At the ML-DFT-r2SCAN level, the FeMo6Al(112) surface (space group P4/mmm, No. 123) shows a work function φ of 4.65 eV.

At the ML-r²SCAN+rVV10 level, BeIn3AsS4 (space group R3m, No. 160) (remark: without LO-TO splitting) shows a maximum zone-center phonon frequency (no LO-TO splitting) of 576 cm⁻¹.

At the ML-DFT-r2SCAN level, the Ca4Sc2RuPbO12(100) surface (space group Pca2_1, No. 29) (from the bulk band edges) shows an ionization potential of 5.65 eV.

At the ML-r²SCAN, quasi-harmonic to first order level, Nd12Mo3WS24O6 (space group R-3, No. 148) shows an average linear CTE at 300 K (r2SCAN) of 11.8 ppm/°C.